Calculated results with some random noise added

| Formula | Space group | Case | Method | Remark | (0/-2) transition level above the valence band [eV] |
|---|---|---|---|---|---|
| monoclinic HfO₂ | #14 | lanthanum-for-hafnium substitution paired with a lutetium-for-hafnium substitution | approximate HSE06 | the host may rearrange around La_Hf–Lu_Hf(0) | 1.45 |